Estimated by a model fitted to DFT

m-ZrO2, complex of As at a Zr site and Sr substituting for Zr; surrogate HSE06 (remark: shallow levels aren't counted); E_C − ε(-3/-5): 0.22 eV
α-quartz SiO2 in P3221, complex of F at an interstitial site and one Se atom in place of a host O atom at nearest-neighbour separation; ML-estimated HSE06 (remark: shallow levels aren't counted); +2/+1 transition level relative to the CBM (downward): 7.42 eV
HfO2 in Pca21, Ca on Hf's site next to interstitial vanadium (V, which isn't a vacancy); ML-hybrid DFT (HSE06); binding energy (isolated defects minus complex) for Ca_Hf^{×} + vanadium_i^{•••} -> (Ca_Hf-vanadium_i)^{•••}: 0.56 eV
wurtzite AlN, Ge_Al-Li_i complex; ML-estimated HSE06; association energy for Ge_Al(-1) + Li_i(+1) → Ge_Al–Li_i(0): 1.19 eV
theta-Al2O3 in C2/m, Nb_Al-W_Al pair; ML-predicted HSE06 (remark: shallow levels aren't counted); (+4/+3) level measured from the valence band maximum: 1.9 eV
InGaZnO4 in P2/m, Nb substituting for Zn paired with O on the In sublattice at nearest-neighbour distance, an ordered alloy; ML-estimated HSE06; charge-neutral pair binding energy: 2.09 eV